amorphous Ta0.59Pb0.41Ox by ML-r²SCAN (remark: a learned potential made the glass) => static k value 21
amorphous Hf0.68Zr0.18Ta0.14Ox by ML-r²SCAN (remark: a learned potential made the glass) => static k value 20
amorphous Ta0.59Zr0.24Ge0.17Ox by ML-r²SCAN (remark: a learned potential made the glass) => static k value 17
amorphous GaYOx (Ga:Y = 62:38) by ML-r²SCAN (remark: a learned potential made the glass) => static k value 14